Q: What does ML-DFT (r2SCAN) give for triclinic vanadium aluminum nitride (V₃Al₂N₄) in P1?
A: The shear modulus is 156 GPa.

Q: What does ML-DFT (r2SCAN) give for triclinic yttrium tantalum oxide (Y₇Ta₃O₁₈) in P1̄?
A: The shear modulus is 82 GPa.

Task: estimate the ML-DFT (r2SCAN) result for trigonal F₉K₅O₄Sn₂ in P312.
Answer: shear modulus 12.8 GPa

Task: estimate the ML-DFT (r2SCAN) result for La2MgZn2 in R3.
Answer: shear modulus 18.1 GPa

Task: estimate the ML-DFT (r2SCAN) result for tetragonal La-Ga-Al compound LaGa₂Al₂ in I4/mmm.
Answer: shear modulus 33.6 GPa

Task: estimate the ML-DFT (r2SCAN) result for Zr10Ti3Zn3FeRh15 in P4/mmm.
Answer: shear modulus 43.7 GPa

Q: What does ML-DFT (r2SCAN) give for orthorhombic barium magnesium oxide (BaMgO₂) in Cmcm?
A: The shear modulus is 45.5 GPa.

Task: estimate the ML-DFT (r2SCAN) result for cubic AsBeErPt₇Sc₂ in Fm3̄m.
Answer: shear modulus 55 GPa